Surrogate-model predictions

Crystal  Method  Remark  Work of separation W_sep [J/m^2]
Cmcm Sr3Sn2O7(100) on F-43m InP(100)  surrogate r²SCAN+rVV10  -  1.03
Pm-3m ScPd3(110) on P21/c Ca3WO6(001)  surrogate r²SCAN+rVV10  this method failed a lab check: work of separation  1.76
LiC(101) (Immm) covered by Ni3P(100) (I-4)  surrogate r²SCAN+rVV10  this method failed a lab check: work of separation  1.15
ScVO4(110) (I4_1/amd) covered by Cs(100) (Im-3m)  surrogate r²SCAN+rVV10  this method failed a lab check: work of separation  0.86
Cu6Sn5(001) (C2/c) covered by Ag(110) (Fm-3m)  surrogate r²SCAN+rVV10  -  1.91
SiO2(10-10) (P3_221) covered by Co2MnSn(111) (Fm-3m)  surrogate r²SCAN+rVV10  this method failed a lab check: work of separation  2.69
Mg2Ge(110) (Fm-3m) covered by LaCuO3(10-14) (R-3c)  surrogate r²SCAN+rVV10  this method failed a lab check: work of separation  2.61
ZrPtGe(001) (Pnma) covered by CuTe(001) (Pmmn)  surrogate r²SCAN+rVV10  -  1.45
AgGaS2(110) (I-42d) covered by KSmS2(10-11) (R-3m)  surrogate r²SCAN+rVV10  -  0.52
NbP(103) (I4_1md) covered by NiSi2(111) (Fm-3m)  surrogate r²SCAN+rVV10  -  1.95
Pm-3m MgPd(110) on Cmcm LaRh(010)  surrogate r²SCAN+rVV10  -  1.7
HoS(100) (Fm-3m) covered by PtGe2(110) (Pnnm)  surrogate r²SCAN+rVV10  -  1.44
RbDyS2(0001) (R-3m) covered by NiGe(101) (Pnma)  surrogate r²SCAN+rVV10  this method failed a lab check: work of separation  0.38
Im-3m Cr(110) on Fm-3m HfO2(111)  surrogate r²SCAN+rVV10  this method failed a lab check: work of separation  1.76
Ca2Si(001) (Pnma) covered by RuAl2(101) (Fddd)  surrogate r²SCAN+rVV10  -  1.77
La2O2Se(0001) (P-3m1) covered by ZrO2(101) (P4_2/nmc)  surrogate r²SCAN+rVV10  -  1.47
ErNiSb(110) (F-43m) covered by Ru2B3(10-11) (P6_3/mmc)  surrogate r²SCAN+rVV10  this method failed a lab check: work of separation  3.01
FeNi3(110) (Pm-3m) covered by ScPd3(110) (Pm-3m)  surrogate r²SCAN+rVV10  -  3.4
P21212 Pd7Se4(100) on Pm-3m Ni3Ge(100)  surrogate r²SCAN+rVV10  -  3.37
Pm-3m ZrIr3(111) on P63/mmc MoSe2(0001)  surrogate r²SCAN+rVV10  this method failed a lab check: work of separation  1.77
Al(100) (Fm-3m) covered by AlB2(10-12) (P6/mmm)  surrogate r²SCAN+rVV10  -  2.05
P63/mcm Zr5Al3C(10-10) on P4mm BaTiO3(110)  surrogate r²SCAN+rVV10  this method failed a lab check: work of separation  1.9
P63/mmc PdTe(10-10) on P63/mmc Ta2GaC(0001)  surrogate r²SCAN+rVV10  -  3.26
PtGe2(010) (Pnnm) covered by V3B2(100) (P4/mbm)  surrogate r²SCAN+rVV10  -  4.53
BaF2(111) (Fm-3m) covered by Y3Ge4(001) (Cmcm)  surrogate r²SCAN+rVV10  this method failed a lab check: work of separation  1.01
MoGe2(001) (Pnma) covered by Pb(111) (Fm-3m)  surrogate r²SCAN+rVV10  -  2.08
Pm-3m ZrIr3(111) on P63mc MoN(11-20)  surrogate r²SCAN+rVV10  -  4.43
LaNi2(111) (Fd-3m) covered by Ni3P(110) (I-4)  surrogate r²SCAN+rVV10  -  2.57
P213 RhSi(110) on F-43m GaN(110)  surrogate r²SCAN+rVV10  this method failed a lab check: work of separation  2.87
La(001) on YTaO4(010) (M′-fergusonite structure)  surrogate r²SCAN+rVV10  this method failed a lab check: a work of adhesion's change between two substrates  1.2
Sc4C3(110) (I-43d) covered by Ni2Si(001) (Pnma)  surrogate r²SCAN+rVV10  this method failed a lab check: work of separation  3.45
ZrCoBi(100) (F-43m) covered by Cr(100) (Im-3m)  surrogate r²SCAN+rVV10  this method failed a lab check: work of separation  2.3